Crystal & Space group & Theory & Remark & Highest zone-center phonon [cm-1] \\
\hline
HfSn$_{11}$O$_{24}$ & No. 47 & ML-r2SCAN & without LO-TO splitting & 790 \\
MgGe$_{2}$Se$_{5}$ & No. 2 & ML-r2SCAN & without LO-TO splitting & 331 \\
Fe$_{2}$CoCu$_{3}$O$_{6}$ & No. 2 & ML-r2SCAN & without LO-TO splitting & 677 \\
SrBiO2(NO3) & P61 & ML-r2SCAN & without LO-TO splitting & 1417 \\
Zr$_{5}$Sb$_{4}$ & No. 193 & ML-r2SCAN & without LO-TO splitting & 240 \\
ordered Sr$_{0.25}$Ca$_{0.75}$Lu$_{2}$O$_{4}$ & No. 26 & ML-r2SCAN & without LO-TO splitting & 658 \\
C$_{7}$H$_{4}$BrN$_{3}$O$_{2}$ & No. 14 & ML-r2SCAN+rVV10 & without LO-TO splitting & 3139 \\
K$_{2}$PdTeSe & No. 44 & ML-r2SCAN+rVV10 & without LO-TO splitting & 220 \\